Calculated results with some random noise added

4H-SiC (P63mc), N on C's site next to P on C's site by approximate DFT-HSE06 => (+/0) charge transition level above the VBM 2.36 eV
zinc-blende GaAs (F-43m), As on Ga's site next to C on As's site by approximate DFT-HSE06 => (0/-) charge transition level above the VBM 1 eV